These calculated values have been blurred a little, so none is exact

approximate hybrid DFT (HSE06) run on HfZrO4 (Pc), Mg on Hf's site, an ordered alloy (remark: the host may rearrange around Mg_Hf(0)) finished: acceptor ionization energy (0/-) = 0.84 eV
approximate DFT (r2SCAN) run on rhombohedral AlLaO3 (R-3c, no. 167), C interstitial migration, -2 charge state finished: migration barrier for 3D diffusion = 2.19 eV